Values estimated by a neural network (not simulated directly).

| crystal | space group | system | functional | remark | result |
|---|---|---|---|---|---|
| Ga2Co3Ag2TeS6 | C2 | - | ML-r²SCAN and r²SCAN+rVV10 | - | static permittivity 10.4 |
| CdPdAs4O12 | P-31m | - | ML-r2SCAN | - | estimated band gap 1.94 eV |
| Na2AcZnSb2 | Pmc2_1 | - | ML-r²SCAN+rVV10 | - | shear modulus 19.9 GPa |
| In0.6875Al0.3125As0.9375P0.0625/GaP0.25As0.75 heterojunction, pseudomorphic on GaAs(001) | - | - | ML-HSE06 + spin-orbit coupling | this method failed a lab check | hole barrier from the first layer into the second 0.12 eV |
| Sb3TePt12CS3 | P-31c | - | ML-r²SCAN+rVV10 | - | estimated band gap 0.00 eV |
| perovskite dysprosium chromite | - | - | ML-HSE06 | - | electronic permittivity 4.62 |
| amorphous Y32La23Zr23Sr22 oxide | - | - | ML-r²SCAN+rVV10 | a learned potential made the glass | formation energy -3.63 eV/atom |
| Ba2CuMgCo2F14 | C2/c | - | ML-r²SCAN+U | without LO-TO splitting | top optical phonon 591 cm-1 |
| SrSnO3/LaScO3 on Ba0.5Pb0.5Zr0.5Ge0.5O3(001) | - | - | an ML model of a dielectric-dependent hybrid + spin-orbit coupling | this method failed a lab check | hole barrier from the first layer into the second -0.69 eV |
| Li(110)/BaO-terminated cubic perovskite-structured BaZrO3(001) stack | - | - | ML-r²SCAN+rVV10 with HSE06 band edges | - | electron barrier 0.64 eV |
| Bi2(SeO3)2(SeO4) | C2/c | (061) surface | an ML model of the study of adsorption in HSE06+D4 (starting from r²SCAN's structures) | - | adsorption energy of H by HSE06+D4 0.39 eV |
| Li4TaSb3O12 | R3 | V_Ta^0, Ta-rich | ML-r2SCAN | - | defect formation energy 16.14 eV |
| SrMoO4(001)/SiO2(001) [I-42d] heterojunction | - | - | ML-r²SCAN+rVV10 with HSE06 band edges | - | valence offset (film less substrate) 0.44 eV |
| Mg3Ga3As2S13 | Pc | - | ML-r²SCAN+rVV10 | - | estimated band gap 0.95 eV |
| TmAu(110)/MgO2H2(0001) Schottky contact, lattice match 2 | - | - | ML-r²SCAN+rVV10 with HSE06 band edges | this method failed a lab check; 4f levels left out | electron barrier 1.31 eV |
| CdGa4Sb4Se | R3m | O_Sb | ML-r²SCAN+rVV10 with HSE06 band edges | further charges may be stable | transition level above valence band (0/-1) 0.37 eV |